Learned estimates of DFT results.

| compound | space group | system | theory | remark | result |
|---|---|---|---|---|---|
| Sr2Sn2Ba | I4/mmm | (001)-oriented surface | ML-r2SCAN meta-GGA | - | vacuum work function 2.4 eV |
| amorphous Sc69Hf24Si7 oxide | - | - | ML-r2SCAN+rVV10 | a learned potential made the glass | tensile modulus 136 GPa |
| niobium(110) on a boron nitride (0001) (layered boron nitride type) substrate | - | - | ML-r2SCAN+rVV10 with HSE06 band edges | - | n-SBH 2.6 eV |
| Tl2SbCeSe4 | P2/m | - | ML-r2SCAN+rVV10 | - | average electron effective mass 0.27 m_0 |
| Ba2BN2F | R-3m | - | ML-r2SCAN meta-GGA | - | average electron effective mass 0.6 m_0 |
| Zn2Sr | Imma | - | ML-r2SCAN meta-GGA | - | intrinsic resistivity at 300 K 41 uOhm cm |
| amorphous S40Se60 | - | - | ML-r2SCAN with HSE06's shift | a learned potential made the glass; this method failed a lab check | estimated E_Tauc 1.8 eV |
| Sb (antimony) | R-3m | Au at infinite dilution | ML-r2SCAN+rVV10 | - | E_sol relative to the pure solute element 0.6 eV |
| Sc6CuO3Te2 | C2/m | - | ML-r2SCAN meta-GGA | - | ΔE_f -2.0 eV/atom |
| NiTa2Te2O10 | P-1 | - | ML-r2SCAN+U | - | average electron effective mass 1.8 m_0 |
| amorphous Ge17As14Sb12Te41S16 | - | - | ML-r2SCAN+D3 | a learned potential made the glass | estimated E_gap (excl. tail states) 1.2 eV |
| amorphous 98.5MgO–1.5Sc2O3 (mol%) | - | - | an ML model of a learned potential | - | mass density 3.0 g/cm3 |
| amorphous 80.4HfO2–8.7Al2O3–10.9ZrO2 (mol%) | - | - | ML-r2SCAN with HSE06's shift | a learned potential made the glass; this method failed a lab check | estimated E_Tauc 5.4 eV |
| magnesium telluride/CdMgTe (68.75% Cd) interface, pseudomorphic on CdTe(001) | - | - | ML-HSE06 with spin–orbit coupling | this method failed a lab check | conduction band offset (second layer relative to the first layer) -0.8 eV |
| cubic lead sulfide (100) on cubic rubidium hydride (100) | - | - | ML-r2SCAN+rVV10 with HSE06 band edges | - | valence band offset (film relative to the substrate) 1.8 eV |
| WYN3 | Cc | absolute temperature 300 K | ML-r2SCAN meta-GGA | - | lattice contribution to thermal conductivity in the isotopically pure limit 6 W/mK |
| film of tetragonal barium tungstate (101) on FeB-type titanium monoboride (001) | - | - | ML-r2SCAN+rVV10 | this method failed a lab check | W_sep 1.5 J/m² |
| KNO3 (potassium nitrate) | R-3m | (10-11)-oriented surface, from the bulk band edges | ML-HSE06 hybrid DFT | - | VBM depth below vacuum 7.0 eV |
| Ga5Al | P21/m | - | ML-DFT (PBEsol) | - | intrinsic resistivity at 300 K 9 uOhm cm |
| NbIn2FePPd5 | P-3m1 | (10-13) surface | ML-r2SCAN meta-GGA | - | vacuum work function 4.5 eV |
| CaGeIrO6 | R-3 | - | ML-r2SCAN meta-GGA | - | static dielectric constant 16 |
| amorphous 31.6In2O3–39.5SnO2–28.9ZnO (mol%) | - | - | ML-r2SCAN+rVV10 | a learned potential made the glass | formation energy -1.7 eV/atom |
| Ba4MgGe2N6 | Fddd | (010) surface, from the bulk band edges | ML-r2SCAN meta-GGA | - | VBM depth below vacuum 2.2 eV |